* Ag1 Cr1 Hf1 Se4 (No. 10): ML-r2SCAN distance to the next valence band of its spin 0.038 eV
* Ba2 Cs1 F10 Li1 Mn1 (No. 2): ML-r2SCAN+U distance to the next valence band of its spin 0.032 eV
* Ba5 Gd8 Mn4 O21 (No. 87): ML-r2SCAN+U distance to the next valence band of its spin 0.008 eV
* Eu1 Hf1 O7 Si2 (No. 5): ML-r2SCAN distance to the next valence band of its spin 0.004 eV
* Ce3 Cl3 Cu2 O9 Ru1 (No. 13): ML-r2SCAN+U distance to the next valence band of its spin 0.003 eV
* Fe1 Mn1 Rh4 S8 (No. 216): ML-r2SCAN distance to the next valence band of its spin 0.008 eV
* Gd1 N8 Sc3 U2 (No. 11): ML-r2SCAN distance to the next valence band of its spin 0.124 eV
* Fr3MoF6 (Fm-3m): ML-r2SCAN+U distance to the next valence band of its spin 0.007 eV
* Ge2 Mn1 Se14 Y6 (No. 143): ML-r2SCAN distance to the next valence band of its spin 0.000 eV
* Ca1 O6 Ti2 V1 (No. 15): ML-r2SCAN+U distance to the next valence band of its spin 0.006 eV
* CaMnCl4 (P2/c): ML-r2SCAN+U+rVV10 distance to the next valence band of its spin 0.006 eV
* Cu4Ni2I3Cl9 (C2/m): ML-r2SCAN+U+rVV10 distance to the next valence band of its spin 0.025 eV
* Ag1 Co1 In1 Te3 (No. 8): ML-r2SCAN+rVV10 distance to the next valence band of its spin 0.145 eV
* SrIrO4 (Cmc21): ML-r2SCAN distance to the next valence band of its spin 0.002 eV
* alpha-Na₃UO₄: ML-r2SCAN+U distance to the next valence band of its spin 0.871 eV
* As2 Cr1 O10 Te2 (No. 2): ML-r2SCAN+U distance to the next valence band of its spin 0.235 eV